ordered Al<sub>2</sub>Si<sub>1.5</sub>Sn<sub>4.5</sub>Ni (space group P-3m1, no. 164) was studied in ML-r2SCAN meta-GGA, where its Debye temperature equals 279 K.